Surrogate-model predictions

{"formula": "Si (silicon)", "case": "Pd–Ga complex (PdSi–GaSi)", "xc": "surrogate DFT-HSE06", "association energy (energy cost of separating the pair) for Fermi energy at mid-gap [eV]": 0.59}
{"formula": "bixbyite indium oxide", "case": "Ni–In complex (Ni_i–In_O)", "xc": "surrogate DFT-HSE06", "association energy (energy cost of separating the pair) for In_O⁵⁺ + Ni_i²⁺ -> (In_O–Ni_i)⁷⁺ [eV]": -2.29}
{"formula": "alpha-Al2O3", "sg": "R-3c", "case": "Nb on Al's site next to a vacancy of Al", "xc": "ML-DFT-HSE06", "association energy (energy cost of separating the pair) for Fermi energy at the valence band edge [eV]": -0.81}
{"formula": "zinc-blende SiGe", "sg": "F-43m", "case": "B on Ge's site next to Bi on Si's site, an ordered alloy", "xc": "estimated DFT-HSE06", "association energy (energy cost of separating the pair) for B_Ge⁻ + Bi_Si⁺ -> (B_Ge–Bi_Si)⁰ [eV]": 0.59}